Calculated results with some random noise added

Task: estimate the approximate HSE06 result for N on the O site in polar orthorhombic HfO2.
Answer: ε(+3/+2) − E_V 1.55 eV